Estimates, from a fitted model

# ML-estimated linear thermal expansion coefficient [ppm/°C]; ML-estimated tensile modulus [GPa]
Nb0.97Rh0.03, 7.6 89
W10K6S33, 24.2 24.1
Ir0.4Rh0.6Te1.63, 11.4 96
TbLiGe2O6, 8.5 131
NbBe2NdO6, 8.8 190
Ti6GaSiRh4, 10.1 207
V0.8Nb0.2, 8.0 106
V0.55Mo0.45O2, 8.3 227
Y2.99Ca0.01GaO6, 10.3 178
LiFeH12C4, 26.3 27.9
Pt3Ta8N7, 6.0 336
Cs6SeO2, 30.5 15.8
Au6SnYb14, 19.1 44.9
MgSb, 13.6 58
Sc2Te2S2O13, 13.4 63
LaAg0.6Cu0.4Sb2, 15.2 84
PRh3, 10.3 211
Er3P2S8, 11.6 66
Sr2O17, 27.7 28.1
Re4Ni4GeO20, 11.2 105
PdZn4, 18.5 130
Mn0.85Zn0.15O, 11.6 143
W3Se8S2, 13.0 46.4
Ni2CdCl6, 21.2 33.2
ordered Hf0.25Ti0.75O2, 7.3 225
PtPd2Al, 11.7 195
NiMnN3 [R-3], 12.7 177
Al2Sr3Ge3O12, 7.4 202
HgEr2O4, 8.7 124
MnK3F5, 24.7 48.0
FeCa2H6, 15.8 115
Sr2FeCuSO3, 12.7 124